Predictions of a model fitted to DFT for known or invented materials (not simulated directly).

Calculations on Ti(0001) on top of YTaO4(010) (M′-fergusonite type) with ML-r²SCAN+rVV10 (remark: this method failed a lab check) yield an interfacial cleavage energy of 2.34 J/m2. Calculations on Tl(0001) on top of Mg-terminated KMgF3(001) (cubic perovskite type) with ML-r²SCAN+rVV10 (remark: this method failed a lab check) yield an interfacial cleavage energy of 0.34 J/m2. Calculations on Pb(001) on C(110) (diamond structure) with ML-r²SCAN+rVV10 (remark: this method failed a lab check) yield an interfacial cleavage energy of 1.89 J/m2. Calculations on Cd(0001) on top of Ta2C(0001) (anti-CdI2 type) with ML-r²SCAN+rVV10 (remark: this method failed a lab check) yield an interfacial cleavage energy of 2.85 J/m2.